# Neural-network predictions for known or invented materials

formula  space group  theory  result
Cd2TePb2O8  Amm2  ML-r2SCAN+rVV10  incompressibility 112 GPa
amorphous Ta43Si40Y17 oxynitride with 21% N  -  an ML model of a learned potential  mass density 5.43 g cm⁻³
interface between VRh and InAlP2(001)  -  ML-DFT-r2SCAN  γ_int -0.03 J/m^2
MoNi3Pd3  P63/m  ML-DFT-HSE06  predicted Eg 0.00 eV